# Surrogate-model predictions for real and hypothetical materials

1. Mg<sub>4</sub>B<sub>6</sub>O<sub>12</sub>Se (I-43m, No. 217): ML-r2SCAN hole density of states mass 17.5 m_e
2. magnesium titanium platinum phosphide (MgTiPt<sub>2</sub>P<sub>2</sub>) (I-42d, No. 122): ML-r2SCAN hole density of states mass 1.57 m_e
3. aluminum titanium niobium oxide (AlTiNbO<sub>6</sub>) (P-31c, No. 163): ML-r2SCAN hole density of states mass 3.01 m_e
4. KBrF (I4/mmm, No. 139): ML-r2SCAN+rVV10 hole density of states mass 7.4 m_e
5. silver aluminum fluoride (Ag<sub>2</sub>AlF<sub>5</sub>) (Immm, No. 71): ML-r2SCAN hole density of states mass 10.4 m_e
6. lanthanum gadolinium magnesium selenide (LaGdMgSe<sub>4</sub>) (Pbam, No. 55): ML-r2SCAN hole density of states mass 0.99 m_e
7. Ba2S3 (I41md): ML-r2SCAN+rVV10 hole density of states mass 3.01 m_e
8. barium lead phosphide (BaPb<sub>2</sub>P<sub>2</sub>) (R-3m, No. 166): ML-r2SCAN+rVV10 hole density of states mass 0.277 m_e